{"compound": "orthorhombic Ta4GaSi2", "space_group": "Cmcm, No. 63", "method": "ML-PBEsol", "B_0 [GPa]": 209}
{"compound": "tetragonal CoCrN2", "space_group": "I-42d, No. 122", "method": "ML-r2SCAN", "B_0 [GPa]": 190}